Surrogate-model predictions

Compound & Method & Remark & Work of separation [J/m²] \\
\hline
Fd-3m MgCu2(100) on F-43m BAs(100) & ML-r2SCAN+rVV10 & this method failed a lab check: work of separation & 2.08 \\
Cmcm TiSi2(001) on P-6m2 WC(10-10) & ML-r2SCAN+rVV10 & - & 3.85 \\
hafnium(10$\bar{1}$0)/thallium(10$\bar{1}$0) stack & ML-r2SCAN+rVV10 & - & 2.06 \\
FeNi$_{3}$(111)/zinc metagermanate (0001) stack & ML-r2SCAN+rVV10 & this method failed a lab check: work of separation & 1.26 \\
Cs$_{2}$Se$_{3}$(010)/calcium zirconate (010) stack & ML-r2SCAN+rVV10 & - & 0.56 \\
yttrium monosilicide (111) (CrB structure) covered by copper(001) & ML-r2SCAN+rVV10 & this method has passed no lab check, and failed one on pairs that react & 2.38 \\
I41/amd YSi2(103) on Fm-3m Pt(100) & ML-r2SCAN+rVV10 & - & 4.97 \\
I4/mmm NbGa3(101) on R-3m RbYS2(0001) & ML-r2SCAN+rVV10 & this method failed a lab check: work of separation & 0.32 \\
ditantalum nitride (11$\bar{2}$$\bar{1}$)/CaAg(001) stack & ML-r2SCAN+rVV10 & - & 2.15 \\
BiGaO$_{3}$(100)/magnesium cyanamide (01$\bar{1}$2) stack & ML-r2SCAN+rVV10 & - & 1.01 \\
NiMnSb(110)/zinc tin phosphide (110) stack & ML-r2SCAN+rVV10 & this method failed a lab check: work of separation & 1.95 \\
chrome carbide (101)/zinc cyanamide (110) stack & ML-r2SCAN+rVV10 & this method failed a lab check: work of separation & 1.29 \\
CaAg(111)/nickel nitride (11$\bar{2}$1) stack & ML-r2SCAN+rVV10 & - & 2.65 \\
platinum(100)/magnesium silicon arsenide (110) stack & ML-r2SCAN+rVV10 & this method failed a lab check: work of separation & 3.55 \\
zirconium carbide (100)/YbHg(100) stack & ML-r2SCAN+rVV10 & - & 2.01 \\
palladium diarsenide (110)/Ti$_{3}$AlN(100) stack & ML-r2SCAN+rVV10 & - & 2.5 \\